## Al2TeSe4 in I4/m, no. 87
ML-DFT (r2SCAN) results
θD: 251 K

## Pb3InO in C2/c
ML-r²SCAN+rVV10 results
θD: 118 K